At the ML-HSE06 + SOC level, Si0.96875Ge0.03125/Si0.25Ge0.75 on GaAs(110) (remark: this method failed a lab check) shows an electron barrier from the first layer into the second of 0.4 eV.